Surrogate-model predictions

Q: What does estimated HSE06 give for a nearest-neighbor pair of Mg in place of one In atom and Ga in place of one Zn atom in InGaZnO4 in P2/m (an ordered alloy)?
A: The binding energy (positive if they attract) (between neutral defects) is 2.86 eV.

Q: What does ML-estimated HSE06 give for migration of interstitial Au in HfSiO4 in I41/amd (zircon-type, charge +2)?
A: The migration barrier is 0.56 eV.

Task: estimate the estimated HSE06 result for a nearest-neighbor pair of a Na interstitial and Ta in place of one B atom in h-BN.
Answer: binding energy when E_F lies at mid-gap 0.61 eV

Q: What does estimated HSE06 give for the 1NN complex of O at an interstitial site with a single La atom replacing Ga in wurtzite GaN in P63mc?
A: The binding energy evaluated at the valence band's top is 0.52 eV.

Task: estimate the surrogate HSE06 result for As occupying one C site and F on the C sublattice side by side in diamond (remark: shallow levels aren't counted).
Answer: transition level above valence band (0/-1) 3.08 eV

Task: estimate the estimated HSE06 result for Bi on Si's site next to interstitial Cr in 4H-SiC in P63mc.
Answer: pair binding energy (Bi_Si(+1) + Cr_i(0) → Bi_Si–Cr_i(+1)) 0.59 eV

Task: estimate the ML-estimated HSE06 result for the 1NN complex of substitutional Ta on the Hf site with Zn at a site normally held by Zr in HfZrO4 in Pc (an ordered alloy).
Answer: association energy for Ta_Hf(+1) + Zn_Zr(-2) → Ta_Hf–Zn_Zr(-1) 0.58 eV

Task: estimate the estimated HSE06 result for a nitrogen atom occupying an oxygen site beside lutetium substituting for hafnium in polar orthorhombic HfO2.
Answer: binding energy evaluated at the host's own trapped hole's level 0.33 eV

Q: What does ML-HSE06 give for a Se_P substitution beside F substituting for P in zinc-blende InP?
A: The binding energy when E_F lies at the valence band's top is -0.42 eV.

Q: What does estimated HSE06 give for carbon in place of one oxygen atom paired with a nitrogen interstitial in α-quartz SiO2?
A: The binding energy with the Fermi level at the valence band's top is 1.3 eV.

Q: What does ML-estimated HSE06 give for a single Ga atom replacing Se next to the V_Se defect in 2H-WSe2?
A: The binding energy (positive if they attract) (between neutral defects) is 0.57 eV.

Task: estimate the surrogate HSE06 result for nitrogen at a silicon site beside silver on the silicon site in silicon (remark: shallow levels aren't counted).
Answer: +1/0 level, VBM-referenced 0.19 eV

Task: estimate the ML-estimated HSE06 result for the Na_Al substitutional defect as a nearest neighbour of As on the Al sublattice in α-Al2O3.
Answer: binding energy (positive if they attract) (As_Al(+2) + Na_Al(-2) → As_Al–Na_Al(0)) 2.09 eV

Task: estimate the surrogate HSE06 result for Na on In's site next to interstitial F in bixbyite In2O3 in Ia-3.
Answer: E_B (neutral) 1.17 eV

Q: What does ML-r2SCAN give for the 0 state of the Se interstitial in monoclinic ZrO2?
A: The rate-limiting migration barrier is 2.02 eV.

Task: estimate the surrogate HSE06 result for Sc migration by the interstitial mechanism in ZnS in F-43m (zinc-blende, charge +1).
Answer: diffusion barrier 1.1 eV